Neural-network predictions for possibly hypothetical materials:

Crystal	Symmetry	Method	E_surf [J/m²]
(303̄2)-oriented CaMnSi surface	P6̄2m	ML-r2SCAN	1.1